Rough figures, taken from calculations and perturbed at random

According to approximate HSE06, Cl on C's site next to interstitial O in 4H-SiC has a binding energy (positive if they attract) (between neutral defects) of 3.36 eV.